Approximate values: calculated results with some random noise added.

For Hf vacancy in HfO2 (Pca21) (remark: v_Hf(-4) may not be converged; v_Hf can rearrange into a lower defect), we find the approximate hybrid DFT (HSE06) metastable (3-/4-) charge transition level above the VBM to be about 1.94 eV.
At the approximate DFT (r2SCAN) level, the (+/0) charge transition level above the VBM for the V_{Al}–Ge_{Al} pair in alpha-aluminum oxide (R-3c) (remark: Ge_Al–v_Al can rearrange into a lower defect) is about 0.31 eV.
Checked the approximate hybrid DFT (HSE06) (0/-) charge transition level above the VBM for Al on La's site next to a vacancy of La in hexagonal La2O3 (P-3m1) (remark: the host may rearrange around Al_La–v_La(0); the host may rearrange around Al_La–v_La(-1); Al_La–v_La can rearrange into a lower defect) and got 1.53 eV.
The conduction band lineup (PbO measured from YOBr) that approximate r2SCAN+rVV10 with HSE06 band edges assigns to a bilayer with PbO on top of YOBr is 0.44 eV.
In the case of a Σ13(134) grain boundary in Mo with vacancies at both the loose site and the tight site, the segregation energy normalised per defect from approximate DFT (r2SCAN) is about -3.0 eV.
Turning to the V_{Al}–N_{O} pair in alpha-aluminum oxide (remark: N_O–v_Al can rearrange into a lower defect), the approximate DFT (r2SCAN) (0/-) charge transition level above the VBM amounts to 2.18 eV.
Note on monoclinic ScAl3N4 (010) [wurtzite (11-20)] with an orthorhombic perovskite YScO3 (110) overlayer: conduction band lineup (YScO3 measured from ScAl3N4) with approximate r2SCAN+rVV10 with HSE06 band edges is about 0.65 eV.
Method: approximate hybrid DFT (HSE06); property: E_bind for neutral pair from neutral constituents (positive if bound); structure: C on S's site next to Ta on W's site in 2H-WS2 (P63/mmc); value: -0.38 eV.
Evaluating the conduction band lineup (MoSe2 measured from GeSe) for a bilayer with MoSe2 on top of GeSe with approximate r2SCAN+rVV10 with HSE06 band edges gives -0.57 eV.
Property: formation energy of a vacancy; system: Ga migration by the vacancy mechanism in Ti (P63/mmc, hcp, on Ti's site, paired with a vacancy of Ti); approximate DFT (r2SCAN) value: about 2.74 eV.
This section concerns the NiSi2 (111)/ML MoS2 junction, whose unrelaxed work of adhesion in approximate r2SCAN+rVV10 is about 0.44 J/m^2.
Within approximate DFT (r2SCAN), the site energy w.r.t. the main interface site (substituting for Si, 1st Si0.5Ge0.5 atomic layer) for N in place of Ge or Si at the interface of Si0.5Ge0.5 on Si(111) (1.95×10¹⁴ per cm²) (remark: another sort of site lies lower; the alloy is an ordered stand-in) comes to 0.0 eV.
Next is V_{Ti} in anatase (titania), where approximate DFT (r2SCAN) puts the metastable (3-/4-) charge transition level above the VBM at 0.1 eV.
For the Ga0.625Al0.375N/Ga0.9375In0.0625N heterojunction (substrate: GaN(0001)) (remark: this method failed a lab check: barrier for holes), we find the approximate HSE06 + SOC valence band lineup (Al0.375Ga0.625N measured from In0.0625Ga0.9375N) to be -0.33 eV.
We consider Li_{i} in monoclinic hafnia (P21/c), for which the approximate hybrid DFT (HSE06) metastable (+/0) charge transition level below the CBM is about 0.30 eV.
Based on approximate DFT (r2SCAN), the partition energy E_part (in AlN − in GaN) for C replacing N at the interface between AlN and the GaN(0001) substrate (2.85×10¹⁴ atoms/cm²) is estimated at about 1.08 eV.
